Learned estimates of DFT results for possibly hypothetical materials (not simulated directly):

When C2/m SrBi2O4(100) on P-4m2 AlInAs2(112) [zincblende (110)] is calculated with ML-r²SCAN+rVV10 with HSE06 band edges, the conduction band offset E$_{c}$(SrBi$_{2}$O$_{4}$) − E$_{c}$(AlInAs$_{2}$) is 0.37 eV.
When R-3c Cr2O3(01-12) on Pmn21 AgCu2PS4(010) is calculated with ML-r²SCAN+rVV10 with HSE06 band edges, the conduction band offset E$_{c}$(Cr$_{2}$O$_{3}$) − E$_{c}$(AgCu$_{2}$PS$_{4}$) is 0.94 eV.
We ran ML-r²SCAN+rVV10 with HSE06 band edges on the tetragonal GeO$_{2}$(100)/BaO(100) interface and found that its conduction band offset E$_{c}$(GeO$_{2}$) − E$_{c}$(BaO) is -2.74 eV.
We ran ML-r²SCAN+rVV10 with HSE06 band edges on the Rb$_{2}$O(111)/ZrSe$_{2}$(0001) interface, coincidence cell 2 and found that its conduction band offset E$_{c}$(Rb$_{2}$O) − E$_{c}$(ZrSe$_{2}$) is 1.77 eV.
We ran ML-r²SCAN+rVV10 with HSE06 band edges on Pn-3m SiC2N4(100) on I23 Bi12SiO20(100) and found that its conduction band offset E$_{c}$(SiC$_{2}$N$_{4}$) − E$_{c}$(Bi$_{12}$SiO$_{20}$) is 2.04 eV.
We ran ML-r²SCAN+rVV10 with HSE06 band edges on the PbSe(110)/InSb(110) interface and found that its conduction band offset E$_{c}$(PbSe) − E$_{c}$(InSb) is -0.12 eV.
When the Sr$_{2}$Ta$_{2}$O$_{7}$(010)/ZnSe(110) interface is calculated with ML-r²SCAN+rVV10 with HSE06 band edges, the conduction band offset E$_{c}$(Sr$_{2}$Ta$_{2}$O$_{7}$) − E$_{c}$(ZnSe) is -0.69 eV.
We ran ML-r²SCAN+rVV10 with HSE06 band edges on the Ag$_{2}$GeO$_{3}$(001)/Mg$_{2}$Sn(111) interface, coincidence cell 3 and found that its conduction band offset E$_{c}$(Ag$_{2}$GeO$_{3}$) − E$_{c}$(Mg$_{2}$Sn) is -0.21 eV.
When the KHoS$_{2}$(0001)/TaBO$_{4}$(100) interface, coincidence cell 2 is calculated with ML-r²SCAN+rVV10 with HSE06 band edges (remark: 4f levels left out), the conduction band offset E$_{c}$(KHoS$_{2}$) − E$_{c}$(TaBO$_{4}$) is 2.48 eV.
We ran ML-r²SCAN+rVV10 with HSE06 band edges on the SrF$_{2}$(111)/CaMoO$_{4}$(101) interface and found that its conduction band offset E$_{c}$(SrF$_{2}$) − E$_{c}$(CaMoO$_{4}$) is 2.16 eV.
We ran ML-r²SCAN+rVV10 with HSE06 band edges on the MgRh$_{2}$O$_{4}$(100)/Cu$_{3}$TaS$_{4}$(100) interface and found that its conduction band offset E$_{c}$(MgRh$_{2}$O$_{4}$) − E$_{c}$(Cu$_{3}$TaS$_{4}$) is 0.19 eV.
When the BaS(100)/hexagonal GaN(10-10) interface is calculated with ML-r²SCAN+rVV10 with HSE06 band edges, the conduction band offset E$_{c}$(BaS) − E$_{c}$(GaN) is -0.21 eV.
When Fm-3m CaS(100) on 6H SiC(10-10) is calculated with ML-r²SCAN+rVV10 with HSE06 band edges, the conduction band offset E$_{c}$(CaS) − E$_{c}$(SiC) is -0.29 eV.
We ran ML-r²SCAN+rVV10 with HSE06 band edges on the LiCl(100)/WO$_{3}$(001) interface and found that its conduction band offset E$_{c}$(LiCl) − E$_{c}$(WO$_{3}$) is 5.98 eV.
When Pnnm PtO2(010) on P213 FeSi(100), fit 3 is calculated with ML-r²SCAN+rVV10 with HSE06 band edges, the conduction band offset E$_{c}$(PtO$_{2}$) − E$_{c}$(FeSi) is 0.33 eV.
When the Sb$_{2}$Se$_{3}$(100)/MgBr$_{2}$(0001) interface is calculated with ML-r²SCAN+rVV10 with HSE06 band edges, the conduction band offset E$_{c}$(Sb$_{2}$Se$_{3}$) − E$_{c}$(MgBr$_{2}$) is -1.65 eV.